According to ML-r2SCAN+rVV10, SrLa6SnO12 (space group R-3) has an estimated VBM–CBM gap of 3.96 eV.

According to ML-r2SCAN with HSE06 band edges, a N-on-O substitution (N_O) in MgBi2O4 (space group C2/c) (at the chemical potential limit most favorable to the defect) (remark: further charges may be stable) has a formation energy ΔE_f with the Fermi level at the center of the bandgap of 3.33 eV.

According to ML-r2SCAN+rVV10 with HSE06 band edges, Tl(0001) on top of Y2SiO5(001) has a Schottky barrier height for electrons of 2.98 eV.

At the ML-r2SCAN+rVV10 level, melt-quenched amorphous yttrium-hydrogen (94 at.% Y and 6 at.% H, density 2.476 g/cm³) (remark: a learned potential made the glass) shows a formation energy per atom (E_form) of 0.08 eV per atom.

At the ML-DFT-r2SCAN level, ZnGaAsTe (space group I212121) shows an ε_∞ (r2SCAN) of 10.0.

At the ML-r2SCAN+U level, the (22-3) surface of NbV2O6 (space group Cc) shows a surface formation energy of 0.98 J/m^2.

At the ML-DFT-HSE06 level, interstitial O (O_i) in Sb2SiO5 (space group Pmmm) (remark: further charges may be stable) shows a transition level ε(+/0) measured from the VBM of 0.61 eV.

According to an ML model of a dielectric-dependent hybrid+SOC, the PbHf0.5Ge0.5O3/AgTaO3 interface, strained to Sr0.5Pb0.5TiO3 (001) (remark: this method failed a lab check) has a conduction band offset (AgTaO3 relative to PbHf0.5Ge0.5O3) of -0.11 eV.

At the ML-DFT-r2SCAN level, TaZr5C4(11-2) (space group C2/m) shows a vacuum work function of 3.51 eV.

At the ML-r2SCAN+rVV10 level, amorphous Ge27Sb11Te40Se22 (remark: a learned potential made the glass) shows a material density of 5.22 g/cc.

According to ML-DFT-r2SCAN, melt-quenched amorphous Y-Zn-B-O (cation ratio Y:Zn:B = 69:22:9) (remark: a learned potential made the glass) has a static k value of 16.9.

According to ML-r2SCAN+rVV10, a neutral Te-site vacancy (V_Te) in Rb2SiTe3 (space group Imm2) (Te-rich) has a formation enthalpy of 1.20 eV.

At the ML model of a dielectric-dependent hybrid+SOC level, Sr0.5Pb0.5Zr0.5Hf0.5O3/BaSnO3 on SrTiO3(001) (remark: this method failed a lab check) shows a conduction band offset (BaSnO3 relative to Sr0.5Pb0.5Zr0.5Hf0.5O3) of -1.91 eV.

At the ML-r2SCAN+rVV10 with HSE06 band edges level, Cu(001) on top of PbO(001) shows a Schottky barrier height for electrons of 0.65 eV.

At the ML-r2SCAN+rVV10 level, melt-quenched amorphous Si-Al-B-O (cation ratio Si:Al:B = 53:24:23) (remark: a learned potential made the glass) shows a modulus of elasticity in tension of 62 GPa.

According to ML-DFT-r2SCAN, Hf3MgZr3Sn (space group P3m1) has a G-modulus of 48.8 GPa.

At the ML-DFT-r2SCAN level, the (1-31) surface of Rb2B2P2O9 (space group P-1) shows a surface formation energy of 0.34 J/m^2.

At the ML-DFT-r2SCAN level, melt-quenched amorphous germanium-selenium-sulfur (9 at.% Ge, 18 at.% Se and 73 at.% S) (remark: a learned potential made the glass) shows a static k value of 5.27.

At the ML-r2SCAN with HSE06's shift level, amorphous Si84Sr16 oxynitride with 26% N (remark: a learned potential made the glass; this method failed a lab check) shows an estimated optical band gap (Tauc) of 5.48 eV.

At the ML-DFT-r2SCAN level, Tb5Mg2TlZn2 (space group P1) shows a K_0 of 54 GPa.

According to ML-r2SCAN+rVV10, BiOI monolayer on an As(0001) electrode has a W_ad (unrelaxed) of 0.23 J/m^2.

At the ML-DFT-r2SCAN level, Y2Ce2C3(131) (space group C2/m) shows an adsorption energy of CO calculated with the r²SCAN functional of -2.52 eV.

According to ML-r2SCAN+rVV10, LaAgSe2(100) (space group P2/m) has an E_vac − E_VBM of 5.76 eV.

At the ML-DFT-r2SCAN level, Ir3Ag in contact with HfSiO4 (remark: a learned potential made the glass; this method failed a lab check) shows a Φ_m,eff of 4.53 eV.